Formula, Theory, Remark, Result
CdSTe (43.75% Te)/In0.5Ga0.5As0.75Sb0.25 heterojunction on a (110) GaAs substrate, ML-HSE06 + SOC, this method failed a lab check, conduction band offset ΔEc (positive if lower in CdS0.5625Te0.4375) 0.17 eV
Cr2AlC (0001)/ZnSb2O6 (100), ML-r2SCAN+rVV10 with HSE06 band edges, this method failed a lab check, n-type SBH -0.46 eV